Estimated by a model fitted to DFT

orthorhombic Y3Ge5(010) with a cubic LuMg(110) overlayer
functional: surrogate r2SCAN+rVV10
ideal work of separation (W_sep): 2.09 J/m^2

RuO2(100)–Mo(110) interface
functional: surrogate r2SCAN+rVV10
remark: this method has passed no lab check, and failed one on pairs that react
separation work: 4.25 J/m^2

YF3(111)–Sb(0001) interface
functional: surrogate r2SCAN+rVV10
remark: this method failed a lab check: a work of adhesion's change between two substrates
separation work: 0.28 J/m^2

fcc Ag(111) with a cubic RuAl(110) overlayer
functional: surrogate r2SCAN+rVV10
ideal work of separation (W_sep): 2.71 J/m^2

hexagonal Hf(10-11) with an orthorhombic Nb2C(100) overlayer
functional: surrogate r2SCAN+rVV10
ideal work of separation (W_sep): 4.52 J/m^2

hexagonal Tc(0001) with a cubic HfN(100) overlayer
functional: surrogate r2SCAN+rVV10
ideal work of separation (W_sep): 3.63 J/m^2

sulvanite-type Cu3TaTe4(100) with a rock-salt PaAs(100) overlayer
functional: surrogate r2SCAN+rVV10
remark: this method failed a lab check: work of separation
ideal work of separation (W_sep): 1.26 J/m^2

cubic SrPd2(100) with a cubic FeCo(110) overlayer
functional: surrogate r2SCAN+rVV10
ideal work of separation (W_sep): 2.59 J/m^2

Fm-3m HoTe(100) on F-43m ZnS(100)
functional: surrogate r2SCAN+rVV10
remark: this method failed a lab check: work of separation
ideal work of separation (W_sep): 0.93 J/m^2

P63/mmc Ho(10-10) on I4/mmm Ba4Sb2O(001)
functional: surrogate r2SCAN+rVV10
remark: this method failed a lab check: work of separation
ideal work of separation (W_sep): 0.99 J/m^2

tetragonal AgAlS2(101) with an orthorhombic Zr3AlN(001) overlayer
functional: surrogate r2SCAN+rVV10
remark: this method failed a lab check: work of separation
ideal work of separation (W_sep): 2.17 J/m^2

VSi-terminated V3Si(001)–Cu3Au(111) interface
functional: surrogate r2SCAN+rVV10
remark: this method has passed no lab check, and failed one on pairs that react
separation work: 3.51 J/m^2

B2 YAg(110) with a cubic YPt3(110) overlayer
functional: surrogate r2SCAN+rVV10
ideal work of separation (W_sep): 4.21 J/m^2

PbFCl-type LaSF(001) with a bcc Cr(100) overlayer
functional: surrogate r2SCAN+rVV10
remark: this method failed a lab check: work of separation
ideal work of separation (W_sep): 1.44 J/m^2

YAlO3(100)–CoAl(110) interface
functional: surrogate r2SCAN+rVV10
remark: this method failed a lab check: a work of adhesion's change between two substrates
separation work: 1.5 J/m^2

hexagonal Sc5Si3(10-10) with a tetragonal Cr5B3(101) overlayer
functional: surrogate r2SCAN+rVV10
ideal work of separation (W_sep): 4.12 J/m^2